Estimates for ideal, clean interfaces

ML-predicted r2SCAN+rVV10 gives the rock-salt NaI(100)/rhombohedral RbHoO₂(0001) interface a work of separation (WoS) of 0.17 J m⁻².

ML-predicted r2SCAN+rVV10 gives the cubic GeTe(100)/monoclinic MgWO₄(010) interface a work of separation (WoS) of 0.28 J m⁻².

ML-predicted r2SCAN+rVV10 gives the A15 Nb₃Au(111)/monoclinic V₂O₅(001) interface (remark: this method failed a lab check: work of separation) a work of separation (WoS) of 3.99 J m⁻².

ML-predicted r2SCAN+rVV10 gives the orthorhombic SrZnO₂(001)/hexagonal BaNiO₃(10-10) interface a work of separation (WoS) of 1.1 J m⁻².

ML-predicted r2SCAN+rVV10 predicts that the rhombohedral NaScO₂(10-14)/TiO₂(100) (P4₂/mnm) interface has a work of separation (WoS) of 0.43 J m⁻².

ML-predicted r2SCAN+rVV10 predicts that the fcc Pt(110)/A-type Nd₂O₃(01-11) interface (remark: this method failed a lab check: work of separation) has a work of separation (WoS) of 1.87 J m⁻².

ML-predicted r2SCAN+rVV10 gives the hexagonal CuAlO₂(11-20)/M'-GdTaO₄(001) interface a work of separation (WoS) of 1.94 J m⁻².

ML-predicted r2SCAN+rVV10 predicts that the cubic V₃Si(110)/C15 NdPt₂(110) interface has a work of separation (WoS) of 4.36 J m⁻².

ML-predicted r2SCAN+rVV10 gives Pm-3m ErMg(100) on P63/mmc Ru(10-11) a work of separation (WoS) of 3.97 J m⁻².

ML-predicted r2SCAN+rVV10 predicts that the CoSi₂(110) (fluorite structure)/Ga(010) interface (remark: this method has passed no lab check, and failed one on pairs that react) has an interfacial cleavage energy of 2.42 J m⁻².

ML-predicted r2SCAN+rVV10 gives the bcc Na(100)/trigonal CaMg₂As₂(10-11) interface (remark: this method failed a lab check: work of separation) a work of separation (WoS) of 0.51 J m⁻².

ML-predicted r2SCAN+rVV10 gives Fm-3m Ca(100) on Fm-3m Rb2Te(110) (remark: this method failed a lab check: work of separation) a work of separation (WoS) of 0.4 J m⁻².

ML-predicted r2SCAN+rVV10 gives the hexagonal PtSn(10-11)/cubic RhSi(100) interface a work of separation (WoS) of 2.49 J m⁻².

ML-predicted r2SCAN+rVV10 gives the scheelite-type HfGeO₄(001)/monoclinic HfZrO₄(001) [ferroelectric hafnia (100)] interface a work of separation (WoS) of 3.49 J m⁻².

ML-predicted r2SCAN+rVV10 gives the CsCl-type YbIn(100)/triclinic Fe₃Al₂Si₃(001) interface (remark: this method failed a lab check: work of separation) a work of separation (WoS) of 2.66 J m⁻².

ML-predicted r2SCAN+rVV10 predicts that the anti-ThCr2Si2-type Gd₂BiO₂(001)/orthorhombic IrGe(001) interface has a work of separation (WoS) of 2.82 J m⁻².

ML-predicted r2SCAN+rVV10 predicts that the cubic ZrRh₃(100)/tetragonal AgAlS₂(110) interface (remark: this method failed a lab check: work of separation) has a work of separation (WoS) of 2.33 J m⁻².

ML-predicted r2SCAN+rVV10 predicts that the monoclinic As₂Te₃(100)/trigonal SnSe₂(0001) interface has a work of separation (WoS) of 0.22 J m⁻².

ML-predicted r2SCAN+rVV10 predicts that the tetragonal Mn₂Au(001)/tetragonal TaTe₄(100) interface has a work of separation (WoS) of 1.75 J m⁻².

ML-predicted r2SCAN+rVV10 gives the pyrite-type PdSb₂(100)/tetragonal CdZnTe₂(100) [zincblende (110)] interface (remark: this method failed a lab check: work of separation) a work of separation (WoS) of 0.62 J m⁻².

ML-predicted r2SCAN+rVV10 gives the hexagonal TaS₂(0001)/cubic PbS(100) interface (remark: this method failed a lab check: work of separation) a work of separation (WoS) of 0.57 J m⁻².

ML-predicted r2SCAN+rVV10 gives the S-ended Ti₂SC(0001) (211 MAX structure)/Sc(0001) interface (remark: this method has passed no lab check, and failed one on pairs that react) an interfacial cleavage energy of 3.79 J m⁻².

ML-predicted r2SCAN+rVV10 gives Pa-3 PdAs2(100) on P-6m2 NbN(10-12) a work of separation (WoS) of 3.27 J m⁻².

ML-predicted r2SCAN+rVV10 predicts that the cubic TiRu(100)/rhombohedral PdCoO₂(0001) interface has a work of separation (WoS) of 5.88 J m⁻².

ML-predicted r2SCAN+rVV10 gives the cubic PtSn₂(110)/trigonal SrMg₂N₂(0001) interface (remark: this method failed a lab check: work of separation) a work of separation (WoS) of 1.01 J m⁻².

ML-predicted r2SCAN+rVV10 gives the orthorhombic YCuS₂(100)/cubic KMgF₃(100) interface a work of separation (WoS) of 0.51 J m⁻².

ML-predicted r2SCAN+rVV10 predicts that Ir(001) on B-ended VB2(0001) (aluminium diboride structure) (remark: this method has passed no lab check, and failed one on pairs that react) has an interfacial cleavage energy of 5.23 J m⁻².

ML-predicted r2SCAN+rVV10 gives the hexagonal Sm(0001)/tetragonal Sr₃SiO₅(101) interface (remark: this method failed a lab check: work of separation) a work of separation (WoS) of 1.67 J m⁻².

ML-predicted r2SCAN+rVV10 predicts that the cubic SrZrO₃(100)/orthorhombic SiSe₂(110) interface has a work of separation (WoS) of 0.39 J m⁻².

ML-predicted r2SCAN+rVV10 predicts that the cubic CsPbCl₃(110)/double perovskite Ca₃WO₆(010) interface has a work of separation (WoS) of 1.12 J m⁻².

ML-predicted r2SCAN+rVV10 predicts that I4/mcm Mo5Ge3(110) on Pm-3m CsCl(110) (remark: this method failed a lab check: work of separation) has a work of separation (WoS) of 0.54 J m⁻².

ML-predicted r2SCAN+rVV10 predicts that the YAlO₃(100) (orthorhombic perovskite structure)/Pt(111) interface (remark: this method failed a lab check: a work of adhesion's change between two substrates) has an interfacial cleavage energy of 1.41 J m⁻².